Estimates for ideal, clean interfaces

According to estimated r²SCAN+rVV10, Li(110) on top of MgGa₂O₄(001) (remark: this method failed a lab check: a work of adhesion's change between two substrates) has an interface separation energy of 1.49 J m-2.

According to estimated r²SCAN+rVV10, a Mo₂N(100)/Ni₂In₃(0001) stack has a work of separation per unit area of 2.24 J m-2.

According to estimated r²SCAN+rVV10, a Ti₂O₃(112̄0)/TiO₂(100) [P4₂/mnm] stack (remark: this method failed a lab check: work of separation) has a work of separation per unit area of 3.05 J m-2.

At the estimated r²SCAN+rVV10 level, a body-centered cubic W(111)/NbPd₃(001) stack shows a work of separation per unit area of 4.89 J m-2.

According to estimated r²SCAN+rVV10, Fm-3m HoN(100) on R-3m BaGeF6(11-20) has a work of separation per unit area of 0.8 J m-2.

According to estimated r²SCAN+rVV10, a ScPd₃(100)/Zr₃O(101̄1) stack has a work of separation per unit area of 3.8 J m-2.

According to estimated r²SCAN+rVV10, P63/mmc Ti3AlC2(0001) on Cmcm ZrSi(010) has a work of separation per unit area of 4.13 J m-2.

At the estimated r²SCAN+rVV10 level, Pnnm Zr2Se(100) on Fm-3m Cu(100) shows a work of separation per unit area of 2 J m-2.